Surrogate-model predictions

| Crystal | Symmetry | System | Method | Remark | Result |
|---|---|---|---|---|---|
| HfO2 | Pca21 | Na on Hf's site next to interstitial O | surrogate HSE06 | shallow levels aren't counted | +1/0 level, VBM-referenced 1.15 eV |
| zincblende Si0.5Ge0.5 | - | N at the Si position paired with a vanadium interstitial, an ordered alloy | surrogate HSE06 hybrid DFT | shallow levels aren't counted | ε(+/0) − Ev 0.48 eV |
| α-Al2O3 | - | nearest-neighbor pair of a Sn_Al substitution and nitrogen replacing an oxygen atom | ML-predicted HSE06 | shallow levels aren't counted | 0/-2 level relative to the VBM 6.64 eV |
| 4H-SiC | - | Ag on Si's site next to Be on Si's site | ML-HSE06 | shallow levels aren't counted | thermodynamic -3/-4 level above the valence band 2.5 eV |
| wurtzite GaN | P63mc | 1NN complex of N at an interstitial site with the F_i defect | ML-HSE06 | shallow levels aren't counted | E(+1/0) − E_VBM 1.12 eV |